Surrogate-model predictions

I4/mmm ZrAl3(001) on Fm-3m KBr(100); ML-estimated r2SCAN+rVV10 (remark: this method failed a lab check: work of separation); work of separation per unit area 0.27 J m⁻²
P212121 GeF2(011)/F-43m CdTe(110) interface; ML-estimated r2SCAN+rVV10; work of separation per unit area 0.22 J m⁻²